Estimated by a model fitted to DFT

{"formula": "4H-SiC", "case": "Cr on Si's site next to Ge on C's site", "xc": "estimated HSE06", "defect-pair binding energy for Cr_Si(0) + Ge_C(0) → Cr_Si–Ge_C(0) [eV]": 0.39}
{"formula": "diamond cubic Si", "sg": "Fd-3m", "case": "Sb occupying one Si site immediately neighbouring a single Zn atom replacing Si", "xc": "ML-estimated HSE06", "binding energy (positive if they attract) (between neutral defects) [eV]": 1.69}